{"formula": "HfRh/Si(001)", "xc": "ML-r2SCAN meta-GGA", "interface energy [J/m²]": 0.14}
{"formula": "CaSi/diamond(111)", "xc": "ML-r2SCAN meta-GGA", "interface energy [J/m²]": 3.15}
{"formula": "PdBi2 on GaN(10-10)", "xc": "ML-r2SCAN meta-GGA", "interface energy [J/m²]": 1.67}
{"formula": "VPd3/Si(111)", "xc": "ML-r2SCAN meta-GGA", "interface energy [J/m²]": -0.98}
{"formula": "Mg2La on AlGaN2(000-1)", "xc": "ML-r2SCAN meta-GGA", "interface energy [J/m²]": -0.04}
{"formula": "Nb3Ga2/4H-SiC(0001)", "xc": "ML-r2SCAN meta-GGA", "interface energy [J/m²]": 2.22}
{"formula": "CrP2 on ZnO(000-1)", "xc": "ML-r2SCAN meta-GGA", "interface energy [J/m²]": 0.88}
{"formula": "Ag3In/AlAs(110)", "xc": "ML-r2SCAN meta-GGA", "interface energy [J/m²]": 0.84}
{"formula": "Zr5Si3/c-BN(110)", "xc": "ML-r2SCAN meta-GGA", "interface energy [J/m²]": 3.21}
{"formula": "YAs on ZnO(000-1)", "xc": "ML-r2SCAN meta-GGA", "interface energy [J/m²]": -1.83}
{"formula": "TiIr/c-BN(001)", "xc": "ML-r2SCAN meta-GGA", "interface energy [J/m²]": 2.80}
{"formula": "W2B/ZnO(000-1)", "xc": "ML-r2SCAN meta-GGA", "interface energy [J/m²]": 1.17}